Estimates from a network trained on simulations for real and hypothetical materials (not first-principles results)

Compound	Space group	Functional	Remark	Result
(1 0 0) triclinic La$_{8}$PdSb$_{7}$O$_{31}$F surface	P1, #1	ML-r2SCAN meta-GGA	-	E$_{surf}$ 1.07 J/m2
orthorhombic Ba$_{2}$RaGe$_{2}$	P2$_{1}$2$_{1}$2$_{1}$, #19	ML-HSE06 hybrid DFT	-	predicted band-gap energy 0.53 eV
HfFeRuGe	F-43m	ML-DD-r²SCANH with spin-orbit coupling	-	predicted band-gap energy 0.63 eV
amorphous Co$_{0.62}$Au$_{0.06}$Si$_{0.09}$P$_{0.23}$	-	ML-r2SCAN meta-GGA	a learned potential made the glass	formation energy relative to the pure elements -0.18 eV per atom